ML estimates for real and hypothetical materials

orthorhombic Ag1 Bi2 Sc1 Se5 in Cmc2_1 by ML-r2SCAN shifted to the HSE06 gap + SOC => E_onset (direct absorption, α = 10/μm) 1.74 eV
Mn2SiSe4 olivine by ML-r2SCAN shifted to the HSE06 gap => E_onset (direct absorption, α = 10/μm) 3.08 eV
cubic Ca1 F6 Os1 in Fm-3m by ML-r2SCAN shifted to the HSE06 gap => E_onset (direct absorption, α = 10/μm) 6.61 eV
monoclinic Ni1 O6 Rh1 Y2 in P2_1/c by ML-r2SCAN shifted to the HSE06 gap => E_onset (direct absorption, α = 10/μm) 1.42 eV
monoclinic Ca1 Cl1 Mg1 O2 in P2_1/m by ML-r2SCAN shifted to the HSE06 gap => E_onset (direct absorption, α = 10/μm) 5.26 eV
tetragonal Ge2 S1 Te1 in I-42m by ML-r2SCAN+rVV10 shifted to the HSE06 gap => E_onset (direct absorption, α = 10/μm) 1.39 eV
triclinic Ca4 Ga1 O12 Ru1 Te1 in P-1 by ML-r2SCAN shifted to the HSE06 gap => E_onset (direct absorption, α = 10/μm) 2.42 eV
Si8H12SeBrN2O in P-1 by ML-r2SCAN+rVV10 shifted to the HSE06 gap => E_onset (direct absorption, α = 10/μm) 4.31 eV
tetragonal As3 Be4 Fr1 in P4/mmm by ML-r2SCAN+rVV10 shifted to the HSE06 gap => E_onset (direct absorption, α = 10/μm) 3.07 eV
monoclinic F10 Fr5 Ru1 in P2_1/c by ML-r2SCAN shifted to the HSE06 gap => E_onset (direct absorption, α = 10/μm) 5.79 eV
TiSnO4 in C2/c by ML-r2SCAN shifted to the HSE06 gap => E_onset (direct absorption, α = 10/μm) 4.86 eV
cubic Nb1 S4 Tl3 in I-43m by ML-r2SCAN+rVV10 shifted to the HSE06 gap => E_onset (direct absorption, α = 10/μm) 3.39 eV